Values estimated by a neural network for known or invented materials (not first-principles results):

1L α-In$_2$Se$_3$ (tetrahedral In down)/AuAl$_2$(111) interface; ML-r2SCAN+rVV10 with HSE06 band edges (remark: this method failed a lab check); n-SBH: 0.15 eV
1L InSe/Ir(111) interface; ML-r2SCAN+rVV10 with HSE06 band edges (remark: this method failed a lab check); n-SBH: 0.55 eV
1L Bi$_2$Te$_3$/Ni(100) interface; ML-r2SCAN+rVV10 with HSE06 band edges (remark: this method failed a lab check); n-SBH: -0.61 eV
1L GeS/NiSi$_2$(110) interface; ML-r2SCAN+rVV10 with HSE06 band edges (remark: this method failed a lab check); n-SBH: 1.22 eV
1L phosphorene/Os(10$\bar{1}$0) interface; ML-r2SCAN+rVV10 with HSE06 band edges (remark: this method failed a lab check); n-SBH: 0.59 eV
monolayer ZrS2 on Au(110); ML-r2SCAN+rVV10 with HSE06 band edges (remark: this method failed a lab check); n-SBH: 0.33 eV
1L ZrS$_3$/Mg(10$\bar{1}$0) interface; ML-r2SCAN+rVV10 with HSE06 band edges (remark: this method failed a lab check); n-SBH: 0.05 eV
1L phosphorene/Nb(110) interface; ML-r2SCAN+rVV10 with HSE06 band edges (remark: this method failed a lab check); n-SBH: 0.60 eV